# Surrogate-model predictions for materials that may not exist (not first-principles results)

[ML-r²SCAN] Ge0.68Al0.24Y0.08O1.431N0.273 glass (remark: a learned potential made the glass): formation energy = -2.17 eV/atom
[ML-r²SCAN] (Y2O3)0.39(Sc2O3)0.38(Ta2O5)0.23 glass (remark: a learned potential made the glass): formation energy = -3.39 eV/atom
[ML-r²SCAN] Sr0.66Si0.34O0.958N0.255 glass (remark: a learned potential made the glass): formation energy = -2.67 eV/atom
[ML-r²SCAN] Si0.68Sc0.23La0.09O1.183N0.438 glass (remark: a learned potential made the glass): formation energy = -2.61 eV/atom
[ML-r²SCAN] melt-quenched amorphous Mg-Si-Ta-O-N (cation ratio Mg:Si:Ta = 67:26:7, N/(N+O) = 0.08) (remark: a learned potential made the glass): formation energy = -2.75 eV/atom
[ML-r²SCAN] Si0.77Sc0.23O1.641N0.162 glass (remark: a learned potential made the glass): formation energy = -2.87 eV/atom
[ML-r²SCAN+D3] amorphous Sb46Se29Si25 (remark: a learned potential made the glass): formation energy = -0.05 eV/atom
[ML-r²SCAN] amorphous Si59Mg41 oxynitride with 21% N (remark: a learned potential made the glass): formation energy = -2.49 eV/atom
[ML-r²SCAN] Ge0.77Sc0.23O1.641N0.162 glass (remark: a learned potential made the glass): formation energy = -2.24 eV/atom
[ML-r²SCAN+D3] Ge23Si15Sb10Te42Se10 glass (remark: a learned potential made the glass): formation energy = 0.01 eV/atom
[ML-r²SCAN+D3] As13Sb22Se65 glass (remark: a learned potential made the glass): formation energy = -0.09 eV/atom
[ML-r²SCAN] (SiO2)0.788(La2O3)0.145(Al2O3)0.067 glass (remark: a learned potential made the glass): formation energy = -3.14 eV/atom
[ML-r²SCAN] amorphous Zr52La48 oxynitride with 16% N (remark: a learned potential made the glass): formation energy = -2.95 eV/atom
[ML-r²SCAN] AlO0.863N0.425 glass (remark: a learned potential made the glass): formation energy = -2.42 eV/atom
[ML-r²SCAN] (MgO)0.594(Al2O3)0.212(SiO2)0.194 glass (remark: a learned potential made the glass): formation energy = -2.97 eV/atom
[ML-r²SCAN+D3] Ga11Si9Se20S60 glass (remark: a learned potential made the glass): formation energy = -0.25 eV/atom
[ML-r²SCAN] (SiO2)0.63(Ta2O5)0.288(Al2O3)0.048(Y2O3)0.034 glass (remark: a learned potential made the glass): formation energy = -2.98 eV/atom
[ML-r²SCAN] Si0.79Ti0.21O1.217N0.522 glass (remark: a learned potential made the glass): formation energy = -2.30 eV/atom
[ML-r²SCAN+D3] Si42Te58 glass (remark: a learned potential made the glass): formation energy = 0.01 eV/atom
[ML-r²SCAN] (SrO)0.68(SiO2)0.32 glass (remark: a learned potential made the glass): formation energy = -3.16 eV/atom
[ML-r²SCAN] Si0.74Ta0.19Al0.07O1.656N0.27 glass (remark: a learned potential made the glass): formation energy = -2.60 eV/atom
[ML-r²SCAN] amorphous Sr54Ti32Si14 oxide (remark: a learned potential made the glass): formation energy = -3.21 eV/atom
[ML-r²SCAN] amorphous Si35Sr34Y31 oxynitride with 37% N (remark: a learned potential made the glass): formation energy = -2.55 eV/atom
[ML-r²SCAN] Si0.52Mg0.29Ti0.19O1.022N0.459 glass (remark: a learned potential made the glass): formation energy = -2.34 eV/atom
[ML-r²SCAN+D3] As13Sb14Te43Se30 glass (remark: a learned potential made the glass): formation energy = 0.01 eV/atom
[ML-r²SCAN] (MgO)0.387(SiO2)0.343(Al2O3)0.105(TiO2)0.166 glass (remark: a learned potential made the glass): formation energy = -3.01 eV/atom
[ML-r²SCAN] amorphous Si43Ti27Ta18Y12 oxide (remark: a learned potential made the glass): formation energy = -3.05 eV/atom
[ML-r²SCAN] (Ga2O3)0.389(MgO)0.417(SrO)0.194 glass (remark: a learned potential made the glass): formation energy = -2.52 eV/atom
[ML-r²SCAN] Sc0.59Si0.41O1.58N0.083 glass (remark: a learned potential made the glass): formation energy = -3.24 eV/atom
[ML-r²SCAN] amorphous Sb83Sr17 oxide (remark: a learned potential made the glass): formation energy = -2.00 eV/atom
[ML-r²SCAN+D3] Ga26Si20Sb23Se31 glass (remark: a learned potential made the glass): formation energy = -0.22 eV/atom
[ML-r²SCAN+D3] Ge13Si7Te80 glass (remark: a learned potential made the glass): formation energy = 0.08 eV/atom